Surrogate-model predictions (not simulated directly):

Crystal; Space group; System; Functional; Formation energy of a close antisite pair [eV]
Cr5Se4; #87; paired Se-on-Cr and Cr-on-Se antisites, charge: 0; ML-r2SCAN; 4.11
C2H6RaN8O4; C2/c; N and O on each other's sites, charge: 0; ML-r2SCAN+rVV10; 2.62